Surrogate-model predictions

[estimated HSE] α-GaN, tellurium–sulfur defect pair (Te_{N}–S_{N}): complex binding energy for Fermi energy at the conduction band edge (energy cost of separating the pair) = -0.39 eV
[ML-predicted r²SCAN] wurtzite BeO (P6₃mc), beryllium-vacancy-assisted migration of beryllium-site germanium, neutral charge state: migration barrier = 2.28 eV
[ML-predicted HSE] rhombohedral perovskite LaAlO₃, beryllium–gallium defect pair (Beᵢ–Ga_{Al}): complex binding energy for Fermi energy at the valence band edge (energy cost of separating the pair) = 0 eV
[surrogate HSE] InGaZnO₄ (P2/m), zirconium–tin defect pair (Zr_{In}–Sn_{Ga}), an ordered alloy: complex binding energy for neutral pair from neutral constituents (energy cost of separating the pair) = -0.2 eV
[ML-estimated HSE] hexagonal BN, selenium at the nitrogen position complexed with zinc at the boron position (remark: shallow levels aren't counted): E(1+/0) - E_VBM = 0.87 eV
[ML-predicted HSE] sapphire (Al₂O₃), tungsten–titanium defect pair (W_{Al}–Ti_{Al}) (remark: shallow levels aren't counted): E(0/1-) - E_VBM = 5.99 eV
[ML-predicted HSE] 4H-SiC, platinum–boron defect pair (Pt_{Si}–B_{C}): complex binding energy for Fermi energy at the conduction band edge (energy cost of separating the pair) = -0.82 eV
[ML-estimated r²SCAN] GeO2 (P3121), Mo migration by the interstitial mechanism, α-quartz, charge 0: migration barrier = 1.29 eV
[ML-estimated HSE] diamond cubic Si (Fd-3m), chlorine–gold defect pair (Clᵢ–Au_{Si}): complex binding energy for Au_{Si}¹⁻ + Clᵢ¹⁺ → (Au_{Si}-Clᵢ)⁰ (energy cost of separating the pair) = 1.25 eV
[surrogate HSE] zinc-blende GaAs (F-43m), hydrogen–carbon defect pair (Hᵢ–C_{Ga}): complex binding energy for neutral pair from neutral constituents (energy cost of separating the pair) = 2.87 eV
[surrogate HSE] polar orthorhombic HfO₂ (Pca2₁), diffusion of interstitial iron, 3+ charge state: migration barrier = 3.12 eV
[ML-predicted HSE] monoclinic ZrO₂, manganese–tungsten defect pair (Mnᵢ–W_{Zr}): complex binding energy for W_{Zr}¹⁻ + Mnᵢ¹⁻ + e⁻ → (W_{Zr}-Mnᵢ)³⁻ (energy cost of separating the pair) = 0.75 eV
[ML-HSE] rock-salt MgO, niobium–chlorine defect pair (Nb_{Mg}–Cl_{O}): complex binding energy for Cl_{O}¹⁺ + Nb_{Mg}¹⁺ → (Cl_{O}-Nb_{Mg})²⁺ (energy cost of separating the pair) = -0.3 eV
[ML-predicted HSE] beta-Ga₂O₃ (C2/m), germanium–barium defect pair (Ge_{Ga}–Ba_{Ga}): complex binding energy for Ba_{Ga}¹⁻ + Ge_{Ga}¹⁺ → (Ba_{Ga}-Ge_{Ga})⁰ (energy cost of separating the pair) = 0.53 eV
[ML-estimated HSE] beta-Si₃N₄ (P6₃/m), vacancy–arsenic defect pair (V_{Si}–As_{N}): complex binding energy for As_{N}⁰ + V_{Si}¹⁻ → (As_{N}-V_{Si})¹⁻ (energy cost of separating the pair) = 5.19 eV
[ML-HSE] zinc-blende GaP (F-43m), Fe on Ga's site next to Ge on Ga's site (remark: shallow levels aren't counted): E(1+/0) - E_VBM = 0.48 eV
[ML-predicted HSE] wurtzite ZnO (P63mc), vacancy of O next to interstitial Mn (remark: shallow levels aren't counted): E(4+/3+) - E_VBM = 0.43 eV
[ML-estimated HSE] 2H-WS2 (P63/mmc), interstitial Mn next to interstitial N: complex binding energy for Fermi energy at mid-gap (energy cost of separating the pair) = 1.69 eV
[surrogate r²SCAN] rock-salt TiN (Fm-3m), titanium-vacancy-assisted migration of titanium-site chlorine: migration barrier = 3.81 eV
[ML-estimated HSE] LiTaO3 (R3c), Sn migration by the interstitial mechanism, rhombohedral, charge +2: migration barrier = 1.71 eV
[ML-predicted HSE] cubic CaF₂, cobalt–beryllium defect pair (Coᵢ–Be_{Ca}) (remark: shallow levels aren't counted): E_CBM - E(2-/3-) = 0.12 eV
[estimated r²SCAN] zinc-blende BAs (F-43m), diffusion of interstitial bromine, 1+ charge state: migration barrier = 1.77 eV
[estimated HSE] diamond-cubic Ge (Fd-3m), As on Ge's site next to interstitial Ge: complex binding energy for As_{Ge}¹⁺ + Geᵢ⁰ → (As_{Ge}-Geᵢ)¹⁺ (energy cost of separating the pair) = 0.39 eV
[ML-r²SCAN] zinc-blende AlAs (F-43m), aluminum-vacancy-assisted migration of aluminum-site boron, 3- charge state: migration barrier = 2.21 eV
[ML-predicted HSE] zinc-blende InP (F-43m), Zr on In's site next to a vacancy of In: complex binding energy for neutral pair from neutral constituents (energy cost of separating the pair) = 1.24 eV
[ML-estimated HSE] 2H-MoS₂, tantalum–lutetium defect pair (Ta_{Mo}–Lu_{Mo}): complex binding energy for neutral pair from neutral constituents (energy cost of separating the pair) = -0.12 eV
[ML-HSE] α-quartz SiO2 (P3221), Li on Si's site next to Mg on Si's site: complex binding energy for Li_{Si}¹⁻ + Mg_{Si}²⁻ → (Li_{Si}-Mg_{Si})³⁻ (energy cost of separating the pair) = -0.21 eV
[ML-estimated HSE] ordered Hf₀.₅Zr₀.₅O₂ (Pc), vacancy–scandium defect pair (V_{Hf}–Sc_{Zr}), an ordered alloy: complex binding energy for Sc_{Zr}¹⁻ + V_{Hf}¹⁻ → (Sc_{Zr}-V_{Hf})²⁻ (energy cost of separating the pair) = 0.05 eV
[ML-HSE] zinc-blende CdTe (F-43m), titanium–scandium defect pair (Ti_{Cd}–Sc_{Cd}) (remark: shallow levels aren't counted): E(2+/1+) - E_VBM = 0.56 eV
[estimated HSE] zircon-type HfSiO₄, magnesium–carbon defect pair (Mg_{Si}–C_{O}) (remark: shallow levels aren't counted): E(1-/2-) - E_VBM = 4.27 eV
[ML-estimated HSE] zircon-type ZrSiO₄, manganese–copper defect pair (Mn_{Zr}–Cu_{Si}) (remark: shallow levels aren't counted): E(1+/0) - E_VBM = 0.9 eV
[surrogate HSE] TiO2 (P42/mnm), Ta migration by the interstitial mechanism, rutile, charge +5: migration barrier = 1.39 eV